Estimates, from a fitted model

Columns: ML-estimated E_g [eV]; ML-estimated enthalpy of formation from the elements [eV per atom]
As2PdS4: 1.5, -0.28
BaGeO$_5$Ti: 3.4, -2.88
Zn$_{0.6}$Mg$_{0.4}$WO$_4$: 4.0, -2.32
cubic SrZr$_{0.02}$Ti$_{0.98}$O$_3$ [Pm-3m, No. 221]: 3.2, -3.47
AlCrGd$_2$O$_6$: 3.9, -3.41
Cr$_2$Zr$_{0.97}$H$_{0.03}$O$_8$: 2.2, -2.18
CeTe1.6W0.4O6: 3.1, -2.19
CoI$_4$O$_{12}$Sr: 3.1, -0.86
BaZrSe1.3S1.7: 1.5, -2.03
SrAgAs$_{0.95}$Sb$_{0.05}$: 0.59, -0.82
tetragonal BaClCuO [P4/nmm, No. 129]: 3.3, -2.08
Ag$_2$Al$_2$Cl$_8$S$_3$Tb$_2$: 3.5, -1.78
In$_{0.05}$Pd$_{0.95}$Se$_2$: 0.73, -0.29
Cs$_{0.75}$K$_{0.25}$I$_3$: 1.6, -0.91
orthorhombic LiO$_6$W$_2$Y [Pnma, No. 62]: 1.1, -2.60
Al$_3$NdSe$_6$: 2.3, -1.38
Ag$_2$CaLa$_2$O$_{11}$Zr$_3$: 3.8, -3.14
Ba$_2$Bi$_2$MgO$_6$: 2.9, -2.25
I$_{0.05}$N$_{0.95}$O$_2$: 3.1, -0.14
Cu3Sb0.7Sn0.3S4: 0.9, -0.32
As$_3$BiN$_4$O$_{18}$Sr$_3$: 3.2, -1.50
K0.1Na0.9ClO3: 7.7, -0.77
BiSCl$_{0.91}$I$_{0.09}$: 1.8, -0.67
CsPbI$_{1.82}$Br$_{1.18}$: 2.1, -1.21